Estimates, from a fitted model

Columns: ML-estimated fundamental band gap [eV]; ML-estimated volume modulus [GPa]; ML-estimated atomic volume [Å³]; ML-estimated shear modulus μ [GPa]; ML-estimated melting point [kelvin]
Ce2Cl0.04I5.96O19, 3.05, 39.9, 15.4, 20.5, 794
AlVSe2O8, 2.80, 40.3, 12.7, 37.2, 896
Na2Hg(SnSe3)2, 1.97, 21.0, 29, 9.3, 783
As0.8O0.2, 1.48, 22.8, 22, 16.7, 696
WS0.46Se1.54, 1.77, 53, 19.7, 38.4, 1608
VAg(ClO4)2, 2.56, 24.7, 14.2, 11.8, 466
LuCu(SbSe3)2, 0.86, 39.3, 25, 18.7, 1019
Cs2Hg3Te4, 1.82, 19.2, 37, 9.5, 900
Na3P0.5V0.5S3O, 2.12, 26.5, 21, 12.6, 902
SrLi3GeBO6, 5.49, 80, 10.8, 49.0, 1516
SrBiBS4, 2.17, 29.4, 23, 16.5, 1083
Cs2Hg5.4Cd0.6S7, 1.72, 36.8, 28, 13.7, 977
Ca2Fe6O11, 1.57, 175, 10.7, 74, 1715
Sr3SbFe3Se3O14, 2.62, 71, 14.5, 28.2, 1302
CsErZnS3, 3.33, 32.8, 26, 20.1, 1575
Ga2Zr2S7, 2.13, 36.1, 23, 21.5, 1382
Cu0.4Ag0.6In5S8, 1.50, 66, 23, 22.4, 1269
Eu1.2La0.8FeSbO6, 1.60, 157, 12.8, 66, 1726
BiOBr0.72I0.28, 2.00, 41.9, 22, 21.8, 910
CdTe0.25S0.75, 1.84, 57, 27, 16.8, 1472
Mg4Te3Ge, 2.13, 38.2, 29, 17.2, 1371
Nb2Na3AgSe12 (#14), 1.32, 25.7, 26, 11.0, 863
NiSnO3, 2.75, 185, 10.9, 83, 2065
AgGa0.95Al0.05Te2, 1.34, 41.8, 30, 17.7, 999